Estimated by a model fitted to DFT

compound, method, remark, result
I41/amd Sn(100) on R-3m AgScO2(01-12), ML-estimated r²SCAN+rVV10, this method failed a lab check: work of separation, separation work 0.74 J m-2
AgMg(110)/B-terminated YB2(0001), ML-estimated r²SCAN+rVV10, "this method has passed no lab check, and failed one on pairs that react", ideal work of separation (W_sep) 3.39 J m-2
film of YH2(111) (Fm-3m) on Si3N4(0001) (P63/m), ML-estimated r²SCAN+rVV10, this method failed a lab check: work of separation, separation work 2.77 J m-2
film of InF3(0001) (R-3c) on YAlO3(110) (Pnma), ML-estimated r²SCAN+rVV10, -, separation work 1.43 J m-2
film of NbGa3(001) (I4/mmm) on NiSi(011) (Pnma), ML-estimated r²SCAN+rVV10, -, separation work 2.95 J m-2
film of Si2CN4(100) (Aea2) on RbHoO2(10-14) (R-3m), ML-estimated r²SCAN+rVV10, -, separation work 1.16 J m-2
film of Ta4AlC3(0001) (P63/mmc) on LaMg3(100) (Fm-3m), ML-estimated r²SCAN+rVV10, -, separation work 2.48 J m-2
film of TiC(100) (Fm-3m) on TiSi(210) (Pnma), ML-estimated r²SCAN+rVV10, -, separation work 2.3 J m-2
film of Hf3AlN(001) (Cmcm) on Sr2TiO4(001) (I4/mmm), ML-estimated r²SCAN+rVV10, this method failed a lab check: work of separation, separation work 1.34 J m-2
film of Nb(110) (Im-3m) on ZnSe(110) (F-43m), ML-estimated r²SCAN+rVV10, this method failed a lab check: work of separation, separation work 2.11 J m-2
film of ScB12(100) (Fm-3m) on Rh(100) (Fm-3m), ML-estimated r²SCAN+rVV10, -, separation work 5.31 J m-2
film of Bi2O2Se(101) (I4/mmm) on Bi2GeTe4(0001) (R-3m), ML-estimated r²SCAN+rVV10, -, separation work 0.32 J m-2